A fitted model's guesses for known or invented materials.

an ML model of a learned potential predicts that amorphous SiO2-SrO-La2O3-MgO (31.7 mol% SrO, 9.5 mol% MgO and 5.8 mol% La2O3, balance SiO2) has a dens. of 3.6 g/cc.
an ML model of a learned potential predicts that amorphous SiO2-ZnO-Sc2O3 (29.8 mol% ZnO and 10.5 mol% Sc2O3, balance SiO2) has a dens. of 2.9 g/cc.
an ML model of a learned potential gives amorphous Ge24Sb22Te42Se12 a dens. of 5.6 g/cc.
an ML model of a learned potential predicts that amorphous S48Te27Sb18Ge7 has a dens. of 4.2 g/cc.
an ML model of a learned potential predicts that amorphous Se33As32S22Si13 has a dens. of 3.3 g/cc.
an ML model of a learned potential gives amorphous S43Ge22Si14As14Sb7 a dens. of 3.2 g/cc.
an ML model of a learned potential gives amorphous Sb49Se45As6 a dens. of 5.4 g/cc.
an ML model of a learned potential gives amorphous S70Si17Sn13 a dens. of 2.4 g/cc.
an ML model of a learned potential predicts that amorphous As47S20Te17Ga16 has a dens. of 4.5 g/cc.
an ML model of a learned potential predicts that amorphous S44Sb28Se21Si7 has a dens. of 3.9 g/cc.
an ML model of a learned potential predicts that amorphous Ga55Se45 has a dens. of 4.6 g/cc.
an ML model of a learned potential predicts that amorphous Se38As33Ge23S6 has a dens. of 4.2 g/cc.
an ML model of a learned potential predicts that amorphous GeO1.11N0.6 has a dens. of 3.8 g/cc.
an ML model of a learned potential gives amorphous Sb53Te18Se15Si14 a dens. of 5.3 g/cc.
an ML model of a learned potential gives amorphous Si59Se41 a dens. of 3.3 g/cc.
an ML model of a learned potential predicts that amorphous La2O3-SiO2-MgO (32.5 mol% La2O3 and 14.6 mol% MgO, balance SiO2) has a dens. of 4.7 g/cc.